# Approximate values from a learned model for possibly hypothetical materials

Calculations on I4/mcm CuAl2(211) on P-3m1 La2O2S(0001) with ML-r2SCAN+rVV10 with HSE06 band edges (remark: this method failed a lab check) yield an electron barrier of 0.84 eV.
With ML-r2SCAN+rVV10 with HSE06 band edges, we obtain for P63/mmc Ta4AlC3(0001) on Pbcn BiVO4(010) (remark: this method failed a lab check) an electron barrier of 0.42 eV.
Calculations on the TiTe2(0001)/SrZnO2(101) interface with ML-r2SCAN+rVV10 with HSE06 band edges (remark: this method failed a lab check) yield an electron barrier of 2.99 eV.
Calculations on the PdGe(011)/Sm2O2S(0001) interface with ML-r2SCAN+rVV10 with HSE06 band edges (remark: this method failed a lab check; 4f levels left out) yield an electron barrier of 1.52 eV.
Calculations on the Pt(100)/Rb2PtCl6(110) interface with ML-r2SCAN+rVV10 with HSE06 band edges (remark: this method failed a lab check) yield an electron barrier of 0.48 eV.
With ML-r2SCAN+rVV10 with HSE06 band edges, we obtain for I4/mmm NbPd3(112) on I-42d SiO2(100), fit 2 (remark: this method failed a lab check) an electron barrier of 3.40 eV.
Calculations on the AuSn(10-10)/CaNb2O4(100) interface with ML-r2SCAN+rVV10 with HSE06 band edges (remark: this method failed a lab check) yield an electron barrier of 1.64 eV.
Calculations on Im-3m Ta(110) on I4/mmm SnF4(001) with ML-r2SCAN+rVV10 with HSE06 band edges (remark: this method failed a lab check) yield an electron barrier of 0.05 eV.
With ML-r2SCAN+rVV10 with HSE06 band edges, we obtain for the Ti2AlC(0001)/CaIn2P2(10-10) interface, lattice match 2 (remark: this method failed a lab check) an electron barrier of 1.33 eV.
Calculations on the NbB(001)/t-HfO2(001) interface with ML-r2SCAN+rVV10 with HSE06 band edges (remark: this method failed a lab check) yield an electron barrier of 1.83 eV.
Calculations on the MgAu(100)/tetragonal BaTiO3(100) interface with ML-r2SCAN+rVV10 with HSE06 band edges (remark: this method failed a lab check) yield an electron barrier of 0.04 eV.
Calculations on the ZrRu(110)/Ba2HfS4(001) interface with ML-r2SCAN+rVV10 with HSE06 band edges (remark: this method failed a lab check) yield an electron barrier of -0.93 eV.
Calculations on the Au(111)/CaBr2(110) interface with ML-r2SCAN+rVV10 with HSE06 band edges (remark: this method failed a lab check) yield an electron barrier of 3.01 eV.
Calculations on the Nb3Sn(110)/CaS(100) interface with ML-r2SCAN+rVV10 with HSE06 band edges (remark: this method failed a lab check) yield an electron barrier of 0.43 eV.
With ML-r2SCAN+rVV10 with HSE06 band edges, we obtain for the Ag(100)/BaGeO3(001) interface, lattice match 2 (remark: this method failed a lab check) an electron barrier of 1.64 eV.
With ML-r2SCAN+rVV10 with HSE06 band edges, we obtain for the ThP(100)/Rb2PbCl6(111) interface (remark: this method failed a lab check) an electron barrier of -0.35 eV.
With ML-r2SCAN+rVV10 with HSE06 band edges, we obtain for the Pd5B2(100)/ZrS2(0001) interface (remark: this method failed a lab check) an electron barrier of 0.29 eV.
With ML-r2SCAN+rVV10 with HSE06 band edges, we obtain for I41/amd Mo2N(100) on R-3m Bi2Te3(0001) (remark: this method failed a lab check) an electron barrier of -0.77 eV.
With ML-r2SCAN+rVV10 with HSE06 band edges, we obtain for the HfH2(101)/AlN(11-20) interface, lattice match 2 (remark: this method failed a lab check) an electron barrier of 2.41 eV.
With ML-r2SCAN+rVV10 with HSE06 band edges, we obtain for the LaPd3(100)/Ba3As2O8(01-12) interface (remark: this method failed a lab check) an electron barrier of 1.76 eV.
Calculations on the YIr2(111)/Cs2ZrCl6(111) interface with ML-r2SCAN+rVV10 with HSE06 band edges (remark: this method failed a lab check) yield an electron barrier of 0.43 eV.
Calculations on P42/mnm MoO2(001) on R-3c Al2O3(0001) with ML-r2SCAN+rVV10 with HSE06 band edges (remark: this method failed a lab check) yield an electron barrier of 4.57 eV.
With ML-r2SCAN+rVV10 with HSE06 band edges, we obtain for P63/mmc Tl(10-11) on Pm-3m RbAu(110) (remark: this method failed a lab check) an electron barrier of -0.06 eV.
Calculations on the Ni3Si(110)/SiC2N4(110) interface with ML-r2SCAN+rVV10 with HSE06 band edges (remark: this method failed a lab check) yield an electron barrier of 3.00 eV.